At the ML-HSE06 level, B13H8ClNO3 (space group P-1) shows an estimated bandgap energy of 4.21 eV.
According to ML-r2SCAN+rVV10 with HSE06 band edges, Rh(001) on K-terminated cubic perovskite-structured KMgF<sub>3</sub>(001) has a Schottky barrier height for electrons of 5.71 eV.
According to ML-r²SCAN, a (001)-oriented surface of Al2 S4 Te1 (space group P4<sub>2</sub>/mcm) has an IP of 5.74 eV.
At the ML-HSE06 level, germanium replacing copper in Co1 Cu2 S2 Se2 Sn1 (space group Pmn2<sub>1</sub>) (remark: further charges may be stable) shows a trap level E<sub>t</sub> − E<sub>v</sub> (+1/0) of 1.11 eV.